We used a machine-learned model to estimate what the named method would give for every value below; these are not calculations or measurements. Some random noise has been added.

With exchange and correlation described by ML-predicted HSE06, the binding energy (energy released when two neutral defects form a neutral pair) for P at a site normally held by S and an extra Ni atom on the monolayer side by side in monolayer MoS2 is 2.2 eV.
For the complex binding energy (sum of the two neutral formation energies minus that of the neutral pair) of substitutional Al on the Si site as a nearest neighbour of interstitial Ta in SiGe (F-43m), ML-predicted HSE06 yields 1.3 eV.
System: Ru(0001) bonded to rock salt-type NbC(001) with 9.3e14 O atoms per square centimetre in between (remark: this method has passed no lab check, and failed one on pairs that react); functional: ML-predicted r2SCAN+rVV10; relaxed separation work: 1.9 J/m2.
ML-predicted HSE06 binding energy (energy released when two neutral defects form a neutral pair) for P on the Mo sublattice and a single La atom replacing Te on neighbouring sites in monolayer MoTe2: 2.2 eV.
In this work, the binding energy (energy released when two neutral defects form a neutral pair) for substitutional Pd on the Cu site with the Ag interstitial as its nearest neighbour in Cu2O (Pn-3m) at the ML-predicted HSE06 level is 0.9 eV.
Note that the ML-predicted r2SCAN+rVV10 work of separation (relaxed, with the impurity staying on whichever surface gives the lower energy) for Cu(111) on B-ended aluminium diboride-type MgB2(10-14) with a sheet density of 1.9e14 Ti atoms per cm² trapped beneath the film (remark: this method has passed no lab check, and failed one on pairs that react) is 2.3 J/m².
Note that the ML-predicted r2SCAN dopant segregation energy for S on the Si sublattice sitting between the Cu3Se2 film and the Si(001) surface (remark: an idealized interface) is -2.1 eV.
The ML-predicted HSE06 functional places the neutral binding energy (referenced to the two isolated neutral defects, positive if pairing is favoured) for the Li_i defect in the first coordination shell of Ba substituting for Si in Si (Fd-3m) at 1.9 eV.
The ML-predicted HSE06 number for the defect-pair binding energy of a complex of a single Cu atom replacing Si and a single F atom replacing Si at nearest-neighbour separation in Si (Fd-3m) (remark: all defects neutral) is 2.0 eV.
In this work, the segregation energy (energy change on moving the dopant from inside the semiconductor to its most stable interface site) for interstitial N where Rh2Si (Co2Si type) meets Si(111) (remark: an idealized interface) at the ML-predicted r2SCAN level is -1.4 eV.
Q: What is the ML-predicted r2SCAN best-site segregation energy for the C_Si substitutional defect at the plane of contact between TiPdGe (relaxed from COD 8102974) and Si(001) (remark: an idealized interface)? A: -1.2 eV.
Within ML-predicted r2SCAN, the best-site segregation energy for the B_i defect located at the Ge(110)/Mo3Ge boundary (remark: an idealized interface) comes to -3.0 eV.
Result for an interstitial Au atom adjacent to Sn occupying one Cd site in zinc-blende CdTe (remark: all defects neutral), ML-predicted HSE06 level, defect-pair binding energy: about 0.6 eV.
Q: What is the ML-predicted HSE06 association energy (energy released on pairing, with all species neutral) for the F_As substitutional defect in the first coordination shell of substitutional P on the Ga site in zinc-blende GaAs? A: about 1.6 eV.
Within ML-predicted HSE06, the interstitial trapping energy for the N_i defect attached to a single Te4V defect in silicon (remark: all defects neutral) comes to 1.3 eV.
Checked the ML-predicted HSE06 pair binding energy (energy of the isolated neutral defects minus that of the neutral pair) for N occupying one Si site next to vanadium on a host lattice site in silicon and got about 2.3 eV.
For one Ag atom in an interstitial position at the junction of Ta (bcc) and Si(110) (remark: an idealized interface), the ML-predicted r2SCAN segregation energy is -2.5 eV.
